Machine-learning estimates for real and hypothetical materials (not simulated directly)

Within ML-r2SCAN with HSE06 band edges, interstitial Zn in La4Zn3O9 (Cc) (in the growth that favours it most) (remark: further charges may be stable) is found to have a formation energy with Fermi level in mid gap of 0.9 eV.

The Fe self-interstitial (Fe_i) in Hf2Fe3Bi3Pb3SeO18 (P21/c, monoclinic) (at the allowed chemical potentials that minimize its formation energy) was studied in ML-r2SCAN with HSE06 band edges (remark: further charges may be stable), where its formation energy with Fermi level in mid gap equals 2.3 eV.

A missing Ag atom (v_Ag) in AgZn2InS4 (I-42m, tetragonal) (at the allowed chemical potentials that minimize its formation energy) was studied in ML-r2SCAN+rVV10 with HSE06 band edges (remark: further charges may be stable), where its formation energy with Fermi level in mid gap equals 0.4 eV.

A missing S atom (v_S) in CdBeS2 (Pna21, orthorhombic) (at the allowed chemical potentials that minimize its formation energy) was studied in ML-r2SCAN with HSE06 band edges (remark: further charges may be stable), where its formation energy with Fermi level in mid gap equals 1.7 eV.

Within ML-r2SCAN+rVV10 with HSE06 band edges, a Nb-on-W substitution (Nb_W) in WS2 (R3m, rhombohedral) (at the allowed chemical potentials that minimize its formation energy) (remark: further charges may be stable) is found to have a formation energy with Fermi level in mid gap of -0.6 eV.

A P-on-S substitution (P_S) in KYCd2S4 (R3m, rhombohedral) was studied in an ML model of the study of a defect (r2SCAN+rVV10, against HSE06's band edges, with one trapped carrier's self-interaction removed) (remark: further charges may be stable), where its defect's formation energy in mid-gap, under the growth that favours it equals 1.1 eV.

Within ML-r2SCAN with HSE06 band edges, a missing Nb atom (v_Nb) in Ba2Sr3Nb4O15 (P-3m1, trigonal) (at the allowed chemical potentials that minimize its formation energy) (remark: further charges may be stable) is found to have a formation energy with Fermi level in mid gap of 2.8 eV.

Within ML-r2SCAN with HSE06 band edges, Sc on Zn's site in Sc2Al4Zn3Se12 (R3) (in the growth that favours it most) (remark: further charges may be stable) is found to have a formation energy with Fermi level in mid gap of 0.6 eV.

A Br interstitial defect (Br_i) in KAlPaN3 (Cmcm, orthorhombic) was studied in an ML model of the study of a defect (r2SCAN, against HSE06's band edges) (remark: further charges may be stable), where its defect's formation energy in mid-gap, under the growth that favours it equals 4.6 eV.

Within an ML model of the study of a defect (r2SCAN, against HSE06's band edges, with one trapped carrier's self-interaction removed), N on O's site in DyCuO2 (R-3m) (remark: further charges may be stable) is found to have a defect's formation energy in mid-gap, under the growth that favours it of 3.7 eV.

A N-on-O substitution (N_O) in Hf2TiO6 (P321, trigonal) was studied in an ML model of the study of a defect (r2SCAN, against HSE06's band edges, with one trapped carrier's self-interaction removed) (remark: further charges may be stable), where its defect's formation energy in mid-gap, under the growth that favours it equals 1.9 eV.

Si on N's site in Sr3AlN3 (P63/m) (in the growth that favours it most) was studied in ML-r2SCAN with HSE06 band edges (remark: further charges may be stable), where its formation energy with Fermi level in mid gap equals 3.4 eV.

A Mg-on-Sc substitution (Mg_Sc) in YScO2Se (P21/m, monoclinic) (at the allowed chemical potentials that minimize its formation energy) was studied in ML-r2SCAN with HSE06 band edges (remark: further charges may be stable), where its formation energy with Fermi level in mid gap equals 0.1 eV.

Within ML-r2SCAN with HSE06 band edges, Sr vacancy in SrP8 (P-1) (in the growth that favours it most) (remark: further charges may be stable) is found to have a formation energy with Fermi level in mid gap of 1.7 eV.

The Na self-interstitial (Na_i) in Na3GaP2 (P213, cubic) (at the allowed chemical potentials that minimize its formation energy) was studied in ML-r2SCAN with HSE06 band edges (remark: further charges may be stable), where its formation energy with Fermi level in mid gap equals 0.8 eV.

Within ML-r2SCAN with HSE06 band edges, a Si-on-P substitution (Si_P) in MgP2 (P43212, tetragonal) (at the allowed chemical potentials that minimize its formation energy) (remark: further charges may be stable) is found to have a formation energy with Fermi level in mid gap of 1.8 eV.

A H interstitial defect (H_i) in CsCdBr3 (P63/mmc, hexagonal) (at the allowed chemical potentials that minimize its formation energy) was studied in ML-r2SCAN+rVV10 with HSE06 band edges (remark: further charges may be stable), where its formation energy with Fermi level in mid gap equals 1.9 eV.

Mg vacancy in MgPa2O6 (C2/c) (in the growth that favours it most) was studied in ML-r2SCAN with HSE06 band edges (remark: further charges may be stable), where its formation energy with Fermi level in mid gap equals 1.5 eV.

La on Ba's site in BaGeO3 (C2/c) (in the growth that favours it most) was studied in ML-r2SCAN with HSE06 band edges (remark: further charges may be stable), where its formation energy with Fermi level in mid gap equals -0.7 eV.

Within an ML model of the study of a defect (r2SCAN, against HSE06's band edges), a Cu interstitial defect (Cu_i) in LuYAl2O6 (P21/m, monoclinic) (remark: further charges may be stable) is found to have a defect's formation energy in mid-gap, under the growth that favours it of 6.2 eV.

Within ML-r2SCAN with HSE06 band edges, a missing O atom (v_O) in Sr2Zr3O8 (C2/m, monoclinic) (at the allowed chemical potentials that minimize its formation energy) (remark: further charges may be stable) is found to have a formation energy with Fermi level in mid gap of -1.0 eV.

Within ML-r2SCAN with HSE06 band edges, a Be-on-F antisite defect (Be_F) in β-quartz-type BeF2 (at the allowed chemical potentials that minimize its formation energy) (remark: further charges may be stable) is found to have a formation energy with Fermi level in mid gap of 2.0 eV.

A H interstitial defect (H_i) in SnGeO4 (Cmmm, orthorhombic) was studied in an ML model of the study of a defect (r2SCAN, against HSE06's band edges) (remark: further charges may be stable), where its defect's formation energy in mid-gap, under the growth that favours it equals -0.3 eV.

Within an ML model of the study of a defect (r2SCAN+rVV10, against HSE06's band edges), a Na interstitial defect (Na_i) in Al2BiP (I-42d, tetragonal) (remark: further charges may be stable) is found to have a defect's formation energy in mid-gap, under the growth that favours it of 1.1 eV.

A missing Ca atom (v_Ca) in Ca5Si6O17·6H2O (Cm, monoclinic) (at the allowed chemical potentials that minimize its formation energy) was studied in ML-r2SCAN with HSE06 band edges (remark: further charges may be stable), where its formation energy with Fermi level in mid gap equals 1.3 eV.

Cl vacancy in Cs3Bi2Cl9 (I-4c2) (in the growth that favours it most) was studied in ML-r2SCAN+rVV10 with HSE06 band edges (remark: further charges may be stable), where its formation energy with Fermi level in mid gap equals 0.7 eV.

Within an ML model of the study of a defect (r2SCAN, against HSE06's band edges), an Al substitutional (Al_Ge) in Ge (Fd-3m, cubic) (remark: further charges may be stable) is found to have a defect's formation energy in mid-gap, under the growth that favours it of 0.1 eV.

V on Ti's site in Ca3Ti2O7 (I4/mmm) (in the growth that favours it most) was studied in ML-r2SCAN with HSE06 band edges (remark: further charges may be stable), where its formation energy with Fermi level in mid gap equals -0.6 eV.

Within ML-r2SCAN with HSE06 band edges, a missing Ba atom (v_Ba) in BaLa4Ag2O8 (I4/mmm, tetragonal) (at the allowed chemical potentials that minimize its formation energy) (remark: further charges may be stable) is found to have a formation energy with Fermi level in mid gap of 0.8 eV.

Ag on Cd's site in Cu2CdGeTe4 (I-42m) (in the growth that favours it most) was studied in ML-r2SCAN+rVV10 with HSE06 band edges (remark: further charges may be stable), where its formation energy with Fermi level in mid gap equals 0.1 eV.

An O-on-Si substitution (O_Si) in MgSiAsP (Cc, monoclinic) (at the allowed chemical potentials that minimize its formation energy) was studied in ML-r2SCAN with HSE06 band edges (remark: further charges may be stable), where its formation energy with Fermi level in mid gap equals 3.2 eV.

A Li-on-Zn substitution (Li_Zn) in CuZn2InS4 (I-42m, tetragonal) (at the allowed chemical potentials that minimize its formation energy) was studied in ML-r2SCAN with HSE06 band edges (remark: further charges may be stable), where its formation energy with Fermi level in mid gap equals 0.1 eV.